Learned estimates of DFT results for known or invented materials (not calculations)

With ML-r²SCAN+rVV10, we obtain for W3Te2Se4 in C2/m, monoclinic a modulus of rigidity of 31 GPa.

Calculations on Be2GeTe3 in Pm, monoclinic with ML-r²SCAN+rVV10 yield a formation energy from the elements of -0.2 eV atom⁻¹.

Calculations on a (110) slab of GdY2Al5Se12 in Ia-3d, cubic (from the bulk band edges) with ML-r²SCAN yield an IP of 6.5 eV.

Calculations on Ba3ScCoHg4 in P212121, orthorhombic with ML-r²SCAN yield a predicted electronic band gap of 0.0 eV.

Calculations on Ti6VGa5 in P2/m, monoclinic with ML-r²SCAN yield a formation energy from the elements of -0.4 eV atom⁻¹.

With ML-r²SCAN, we obtain for Na8ZrO6 in R-3, rhombohedral (remark: without LO-TO splitting) a maximum zone-center phonon frequency (no LO-TO splitting) of 552 1/cm.

With ML-r²SCAN, we obtain for Nb14CoSn in Cmmm, orthorhombic a predicted electronic band gap of 0.0 eV.

With ML-r²SCAN+rVV10, we obtain for cubic PrHg(110) with a cubic Co2FeAl(110) overlayer, fit 2 (remark: this method failed a lab check) a work of separation (WoS) of 2.7 J/m^2.

With ML-r²SCAN with hybrid band edges, we obtain for amorphous Ta0.6B0.4O2.1 on Si (remark: a learned potential made the glass; this method failed a lab check) a conduction band lineup (Ta0.6B0.4O2.1 measured from Si) of 0.8 eV.

With ML-r²SCAN+rVV10, we obtain for In in dilute solid solution in Sb in R-3m, rhombohedral a dissolution energy from the elemental solute of 0.1 eV.

Calculations on a (010) slab of BaIrIn2 in Cmcm, orthorhombic with ML-RPBE yield a RPBE-calculated oxygen adsorption energy ΔE_O* of -0.7 eV.

Calculations on LaMo6O10 in Pnma, orthorhombic with ML-r²SCAN+U yield an effective mass of holes of 7 mₑ.

With ML-r²SCAN with HSE06's shift, we obtain for amorphous Si64Al28Zn8 oxide (remark: a learned potential made the glass; this method failed a lab check) a predicted optical band gap (Tauc) of 5.8 eV.

With ML-r²SCAN+U+rVV10, we obtain for ZnTa2F12 in P-1 (remark: without LO-TO splitting) a maximum zone-center phonon frequency (no LO-TO splitting) of 742 1/cm.

With ML-r²SCAN, we obtain for a (0001) slab of PdS2 in P-3m1, trigonal an E_ads(H) from r2SCAN of 0.3 eV.

Calculations on HgGaBiSe in P63mc with ML-r²SCAN+rVV10 yield a formation energy from the elements of -0.2 eV atom⁻¹.